InTlPtF6 in P-31c was studied in ML-r²SCAN shifted to the HSE06 gap, where its refractive-index anisotropy at 589 nm equals 0.03.

Within ML-r²SCAN shifted to the HSE06 gap, Eu2SiBiSbSe7 in R32 is found to have a refractive-index anisotropy at 589 nm of 0.19.

Pb5H6N2O5 in P-1 was studied in ML-r²SCAN+rVV10 shifted to the HSE06 gap, where its refractive-index anisotropy at 589 nm equals 0.14.

Within ML-r²SCAN shifted to the HSE06 gap, Ca3Mg3Fe4N8 in C222 is found to have a refractive-index anisotropy at 589 nm of 0.4.

Within ML-r²SCAN+rVV10 shifted to the HSE06 gap, KSeF3 in P2_1/m is found to have a refractive-index anisotropy at 589 nm of 0.3.

KCoBr3 in Pnma was studied in ML-r²SCAN+rVV10 shifted to the HSE06 gap, where its refractive-index anisotropy at 589 nm equals 0.03.

Within ML-r²SCAN shifted to the HSE06 gap, Na3NpV2Se6 in C2/m is found to have a refractive-index anisotropy at 589 nm of 0.8.

NiHf11O24 in P1 was studied in ML-r²SCAN shifted to the HSE06 gap, where its refractive-index anisotropy at 589 nm equals 0.3.

Within ML-r²SCAN shifted to the HSE06 gap, RbZn(HSeO3)2Cl in P2/c is found to have a refractive-index anisotropy at 589 nm of 0.09.

Pr2Np3O8Se2 in Pnnm was studied in ML-r²SCAN shifted to the HSE06 gap, where its refractive-index anisotropy at 589 nm equals 0.4.

KNa2Sn2Cl7 in Imm2 was studied in ML-r²SCAN+rVV10 shifted to the HSE06 gap, where its refractive-index anisotropy at 589 nm equals 0.3.

Within ML-r²SCAN shifted to the HSE06 gap, Gd2Y2HfSe2O6 in P-1 is found to have a refractive-index anisotropy at 589 nm of 0.10.